Estimates, from a fitted model

ML-estimated fundamental gap [electronvolts]:
BiSbCe0.25Y0.75O4Cl = 2.01
RhDyO3 = 1.81
Lu3AsO7 = 5.11
Ca0.15Ba0.85Al2Te4 = 2.32
K2CaV4O12 = 2.87
YMn0.99Cd0.01O3 = 1.35
KSiB3O7 = 7.41
AgInCd2O4 = 2.11
H6GeCBr3N = 2.85
ScRbTe2 = 1.70
phosphoryl trifluoride (POF3) = 9.20
Ga0.16In0.84P = 1.57
Y1.94W0.06O3 = 4.53
tetragonal Lu0.7Dy0.3VO4 (#141) = 3.65
Ag3Te2Sc0.8La0.2 = 0.60
Hf0.7Ti0.3O2 = 3.64
CdLa2Se4 = 1.92
Na7Bi4Se13 = 0.97
Br8Cs2GePb2 = 2.69
DyClS = 3.53
Sn2Ag4CdSr2Te9 = 0.77
BaTi2S4.9Se0.1 = 0.93
Cu1.95Ge0.222ZnSn0.148Si0.64Se4 = 1.65
N2H12Cu0.9Cd0.1Cl4O2 = 3.13
AlIn4Sb5 = 0.55
tetragonal LaCuTi0.02Te0.98O (#129) = 2.18
cubic InP0.78Sb0.22 (#216) = 0.90
Ca0.97Mn0.03O = 5.57
As0.01V0.99FeMoO7 = 2.19
NaAg4C3N3O4 = 3.21
Y0.2Al0.8N = 4.48
GaNa3K6P4 = 1.25